Crystal	Space group	Case	Functional	Remark	Result
Al₂O₃-TiO₂ glass (molar ratio 65.3:34.7)	-	-	ML-r²SCAN+rVV10	a learned potential made the glass	modulus of elasticity 156 GPa
NiIrGe	Pnma	-	ML-r²SCAN	-	plasma energy ħω_p 3.24 eV
Ga₂Zn₈Ag	C2/m, no. 12	-	ML-r²SCAN	-	shear modulus μ 20.7 GPa
CoBa₂N₂	I4/mmm, no. 139	-	ML-r²SCAN	-	predicted bandgap energy 0.52 eV
Ti₂Ca₃O₇	Cmcm, no. 63	Ni incorporated on the O sublattice	ML-HSE	further charges may be stable	(0/1-) CTL above the VBM 3.26 eV
SnAl₂CdAs₄	I4̄2m, no. 121	V_Cd migration, ion charge: 2, path: the easiest	ML-HSE06 on a learned potential's paths	-	migration barrier E_m 1.52 eV
Si0.40625Ge0.59375/Ge on GaAs(110)	-	-	ML-HSE06 + SOC	this method failed a lab check	CBM of Ge relative to Si₀.₄₀₆₂₅Ge₀.₅₉₃₇₅ 0.08 eV
GaCd₂SbS₂	Cmc2₁, no. 36	Ga vacancy	ML-DD-RSH-CAM	further charges may be stable	(1+/0) CTL above the VBM 0.73 eV
gallium tantalate (GaTaO₄)	P2/c, no. 13	Si incorporated on the Ga sublattice, growth conditions most conducive to defect formation	ML-r²SCAN with HSE06 band edges	further charges may be stable	formation energy for E_F in the middle of the band gap 0.00 eV
SiO₂–ZrO₂–Al₂O₃ glass (76.6 mol% SiO₂, 17 mol% ZrO₂, 6.4 mol% Al₂O₃)	-	-	ML-r²SCAN+rVV10	a learned potential made the glass	volumetric mass density 2.70 g cm⁻³
V₂MgS₄	Fd3̄m, no. 227	neutral S vacancy, S-rich	ML-r²SCAN+U	-	formation energy 3.40 eV
ThHf5Sn	Pnma	(112) surface	ML-r²SCAN+rVV10	-	WF 3.85 eV